Surrogate-model predictions for real and hypothetical materials (not first-principles results)

| Formula | Space group | System | Method | Surface energy [J/m2] |
|---|---|---|---|---|
| Li2TmPd2 | I4/mmm | (103) surface | ML-r2SCAN meta-GGA | 0.93 |
| (001)-oriented Al₂RhRu surface | P4̄2₁m | - | ML-r2SCAN meta-GGA | 2.49 |